Machine-learning estimates, not calculations

With ML-estimated r2SCAN+rVV10, we obtain for Nb$_{2}$B$_{3}$(010)/Nb$_{3}$B$_{4}$(001) a work of separation W$_{sep}$ of 6.8 J/m2.
With ML-estimated r2SCAN+rVV10, we obtain for P63/mmc Ti2AlC(0001) on Fm-3m YH2(111) a work of separation W$_{sep}$ of 2.3 J/m2.